# Machine-learning estimates for known or invented materials

Crystal  Space group  System  Method  Remark  Result
Im-3m Na(100) on P63/mmc V2GaC(0001)  -  -  ML-r2SCAN+rVV10  this method failed a lab check  work of separation 1.4 J/m²
Li2ThTe3  C2/m  (11-2) surface  ML-r2SCAN meta-GGA  -  ionization energy 5.3 eV
amorphous SiB0.587 (2.362 g/cm3)  -  -  ML-r2SCAN+rVV10  a learned potential made the glass  formation energy 0.3 eV/atom
amorphous As36Ge7Sb57  -  -  ML-r2SCAN+rVV10  a learned potential made the glass  formation energy 0.1 eV/atom
Hf2WRe3  No. 194  -  ML-DFT (PBEsol)  -  shear modulus 75 GPa
Ba12PtGa6  No. 148  -  ML-r2SCAN meta-GGA  -  phonon-limited resistivity at 300 K 273 μΩ cm
Hg3CdS4  No. 121  Nd_Hg  ML-HSE06 hybrid DFT  further charges may be stable; 4f levels left out  transition level above valence band (+1/0) 0.8 eV
Nb2Ir2Au  No. 127  -  ML-r2SCAN meta-GGA  -  bulk modulus 245 GPa
MgCo2CdO4  Pmn21  (010) surface  ML-r2SCAN meta-GGA  -  surface energy 0.9 J/m2
junction between β-AlGaO3 and β-(In0.125Ga0.875)2O3, pseudomorphic on β-Al0.25Ga1.75O3(−201)  -  -  an ML model of a dielectric-dependent hybrid + SOC  this method failed a lab check  hole barrier from the first layer into the second -0.3 eV
Ru (0001) in contact with ZnO (11−20)  -  -  ML-r2SCAN+rVV10 with HSE06 band edges  -  electron barrier 0.2 eV
(111)-oriented MgCdTe2 surface  No. 115  from the bulk band edges  ML-HSE06 hybrid DFT  -  ionization energy 6.1 eV